trigonal K3CaNp2O9 (space group P3m1), V_Ca migration, ion charge: 2, path: the easiest by ML-r²SCAN+U on a learned potential's paths => activation energy for migration 2.38 eV
tetragonal NiAl2 (space group I4/mcm), V_Al migration, path: the easiest by ML-r²SCAN on a learned potential's paths => activation energy for migration 0.61 eV
monoclinic Na2TeO3 (space group C2), V_Na migration, ion charge: 1, path: the easiest by ML-HSE06 on a learned potential's paths => activation energy for migration 0.43 eV
rhombohedral Sc14Ta2PbO27 (space group R3), V_O migration, ion charge: -2, path: the easiest by ML-HSE06 on a learned potential's paths => activation energy for migration 1.06 eV
trigonal Ga37As34 (space group P3), V_As migration, ion charge: 3, path: the easiest by ML-HSE06 on a learned potential's paths => activation energy for migration 1.72 eV
Sr2PbO4 (space group Cmce), O migration by the vacancy mechanism, charge: -2, path: the easiest by ML-r²SCAN on a learned potential's paths => activation energy for migration 0.55 eV
hexagonal Ba4PdSe3 (space group P-6m2), V_Ba migration, ion charge: 1, path: the easiest by ML-r²SCAN on a learned potential's paths => activation energy for migration 1.16 eV
Ba5Sb4O15 (space group P-3m1), Ba migration by the vacancy mechanism, charge: 2, path: the easiest by ML-HSE06 on a learned potential's paths => activation energy for migration 1.59 eV
hexagonal WTcSe4 (space group P-6m2), migration of the selenium interstitial, path: the easiest by ML-r²SCAN+rVV10 on a learned potential's paths => activation energy for migration 0.28 eV
orthorhombic Cr2SiO4 (space group Fddd), V_O migration, ion charge: -2, path: the easiest by ML-HSE06 on a learned potential's paths => activation energy for migration 0.95 eV
orthorhombic Li2TiS3 (space group Fddd), V_Li migration, ion charge: 1, path: the easiest by ML-r²SCAN on a learned potential's paths => activation energy for migration 0.52 eV
tetragonal HfZrGe2O8 (space group I-4m2), V_Hf migration, ion charge: 2, path: the easiest by ML-r²SCAN on a learned potential's paths => activation energy for migration 3.25 eV
TiAl3 (space group P63/mmc), Al migration by the interstitial mechanism, path: the easiest by ML-r²SCAN on a learned potential's paths => activation energy for migration 0.35 eV
tetragonal Ca5Cu2N4 (space group P4/ncc), V_Cu migration, ion charge: 2, path: the easiest by ML-HSE06 on a learned potential's paths => activation energy for migration 1.51 eV
monoclinic GeSiAs2 (space group C2), V_Si migration, ion charge: 1, path: the easiest by ML-r²SCAN+rVV10 on a learned potential's paths => activation energy for migration 0.99 eV
tetragonal SrFe4P2 (space group P4_2/mnm), V_Fe migration, path: the easiest by ML-r²SCAN on a learned potential's paths => activation energy for migration 0.99 eV
trigonal MgGa2Ge2 (space group P-3m1), V_Ge migration, path: the easiest by ML-r²SCAN on a learned potential's paths => activation energy for migration 0.72 eV
orthorhombic MgC (space group Pnma), V_C migration, path: the easiest by ML-r²SCAN on a learned potential's paths => activation energy for migration 1.74 eV
rhombohedral Na2ScInS4 (space group R-3m), migration of the scandium interstitial, ion charge: 1, path: the easiest by ML-HSE06 on a learned potential's paths => activation energy for migration 1.52 eV
monoclinic Al6Ga5 (space group C2/c), migration of the aluminum interstitial, path: the easiest by ML-r²SCAN on a learned potential's paths => activation energy for migration 0.28 eV
hexagonal MoFe3 (space group P-6m2), V_Fe migration, path: the easiest by ML-r²SCAN on a learned potential's paths => activation energy for migration 0.77 eV
orthorhombic Ba3Ca3Ti4O14 (space group Pnn2), V_O migration, ion charge: -2, path: the easiest by ML-HSE06 on a learned potential's paths => activation energy for migration 0.55 eV
Y6CuS5 (space group C2/m), S migration by the vacancy mechanism, charge: -2, path: the easiest by ML-r²SCAN on a learned potential's paths => activation energy for migration 2.68 eV
monoclinic Na2SO3 (space group P2_1/c), migration of the sodium interstitial, ion charge: 1, path: the easiest by ML-r²SCAN on a learned potential's paths => activation energy for migration 0.23 eV